| formula | functional | remark | result |
|---|---|---|---|
| C2/m Sc2Si2O7(110) on Fd-3m Ge(100) | ML-r2SCAN+rVV10 | this method failed a lab check | work of separation (WoS) 0.6 J/m^2 |
| tungsten-silicon amorphous alloy (63 at.% W and 37 at.% Si) | ML-r2SCAN | a learned potential made the glass | ΔE_form 0.1 eV atom⁻¹ |